| formula | symmetry | theory | formation energy per atom [eV per atom] |
|---|---|---|---|
| tetragonal La2SnSe | I41/amd | ML-r2SCAN meta-GGA | -1.61 |
| trigonal BaGeWO6 | P-31c | ML-r2SCAN meta-GGA | -2.44 |
| tetragonal Mn9Cu3Au4 | P4/mmm | ML-r2SCAN meta-GGA | -0.17 |
| Nb4GeC2P | P-6m2 | ML-r2SCAN meta-GGA | -0.74 |
| Ca3ZrSe4 | P3m1 | ML-r2SCAN+rVV10 | -2.04 |
| monoclinic Sc2Fe2Zn3 | C2/m | ML-r2SCAN meta-GGA | -0.15 |
| monoclinic NiGaBO4 | P2 | ML-r2SCAN+U | -2.07 |
| La10Mg4PdRh | Immm | ML-r2SCAN meta-GGA | -0.23 |
| monoclinic ZnNi2Si | C2/m | ML-r2SCAN meta-GGA | -0.36 |
| MgMn3Fe2O7 | P212121 | ML-r2SCAN+U | -2.04 |
| tetragonal Rb5Zr2PdAuO3 | P4/mmm | ML-r2SCAN+rVV10 | -1.45 |
| trigonal Sr3Nb2MoO9 | P-3m1 | ML-r2SCAN+U | -3.03 |
| monoclinic Y3Sc3F8 | C2/c | ML-r2SCAN meta-GGA | -3.22 |
| monoclinic LiIn(SO4)2 | P21/m | ML-r2SCAN meta-GGA | -1.72 |
| Ca(OH)Br | P63mc | ML-r2SCAN meta-GGA | -2.17 |
| orthorhombic Tb2Ni5Au5 | Pmn21 | ML-r2SCAN meta-GGA | -0.40 |
| YAgMo2O8 | C2/m | ML-r2SCAN+U | -2.28 |
| rhombohedral LaOsIrSi2 | R-3m | ML-r2SCAN meta-GGA | -0.91 |
| monoclinic Ca2Pt2InGa3 | Cm | ML-r2SCAN meta-GGA | -0.82 |
| cubic Zr4Pd3CuPb4 | P-43m | ML-r2SCAN meta-GGA | -0.50 |
| Pt4CuInBi3 | P-6m2 | ML-r2SCAN meta-GGA | -0.24 |
| rhombohedral SnGeTe3 | R3m | ML-rev-vdW-DF2 | -0.10 |
| Hg4GeTe5 | C2 | ML-r2SCAN+rVV10 | -0.09 |
| monoclinic CaMn2SbO4 | C2/c | ML-r2SCAN+U | -2.04 |
| Sr2Pm2Ir2O11 | Cc | ML-r2SCAN meta-GGA | -2.26 |
| monoclinic Ce3Si2S8I | C2/c | ML-r2SCAN meta-GGA | -1.73 |
| tetragonal Mn2NiPd5Rh3 | I4/mmm | ML-r2SCAN meta-GGA | -0.16 |
| Y3N2In4 | C2/m | ML-r2SCAN meta-GGA | -0.92 |
| Ba24Ca7PdO32 | R3m | ML-PBE0 | -2.55 |
| cubic MnI | F-43m | ML-HSE06+D3 | -0.47 |
| hexagonal BaLu3Ga2O8 | P6322 | ML-r2SCAN meta-GGA | -3.03 |
| tetragonal Ba5IrN13 | I-42d | ML-r2SCAN+rVV10 | -0.51 |